Surrogate-model predictions

- trigonal Ho2O2Se (0001) deposited on SiO2 (100) [P4_12_12]: ML-r2SCAN+rVV10 work of separation 2.49 J/m²
- orthorhombic YF3 (010) deposited on cubic PbS (100): ML-r2SCAN+rVV10 work of separation 0.33 J/m²
- Ni(001) on TaB(111) (CrB structure): ML-r2SCAN+rVV10 (remark: this method has passed no lab check, and failed one on pairs that react) work of separation 4.68 J/m²
- Pd (111)/NbB (111) (CrB type): ML-r2SCAN+rVV10 (remark: this method has passed no lab check, and failed one on pairs that react) work of separation 4.5 J/m²
- hexagonal Co (0001) deposited on tetragonal TaTe4 (100): ML-r2SCAN+rVV10 work of separation 1.27 J/m²
- Pbca HfO2(011) on P2/c YTaO4(001): ML-r2SCAN+rVV10 work of separation 1.88 J/m²
- cubic Th (110) deposited on cubic ScB12 (110): ML-r2SCAN+rVV10 work of separation 4.12 J/m²
- hexagonal TaSi2 (0001) deposited on tetragonal MnPt (001): ML-r2SCAN+rVV10 work of separation 4.01 J/m²
- cubic YAg (110) deposited on trigonal Mg4Ta2O9 (0001): ML-r2SCAN+rVV10 (remark: this method failed a lab check: work of separation) work of separation 1.16 J/m²
- Cc Cu2GeSe3(010) on Amm2 BaTiO3(100): ML-r2SCAN+rVV10 work of separation 0.58 J/m²
- orthorhombic Ru5Si3 (010) deposited on cubic La (100): ML-r2SCAN+rVV10 work of separation 3.6 J/m²
- tetragonal CoPt (100) deposited on cubic GaN (110): ML-r2SCAN+rVV10 (remark: this method failed a lab check: work of separation) work of separation 2.4 J/m²
- tetragonal CuMnAs (001) deposited on cubic Li (110): ML-r2SCAN+rVV10 work of separation 2.19 J/m²
- hexagonal YSi2 (11-20) deposited on orthorhombic SrGa2Te4 (010): ML-r2SCAN+rVV10 (remark: this method failed a lab check: work of separation) work of separation 0.53 J/m²
- cubic SnTe (111) deposited on tetragonal TlSe (100): ML-r2SCAN+rVV10 work of separation 0.34 J/m²
- tetragonal IrO2 (101) deposited on orthorhombic SrNbO3 (010): ML-r2SCAN+rVV10 work of separation 3.13 J/m²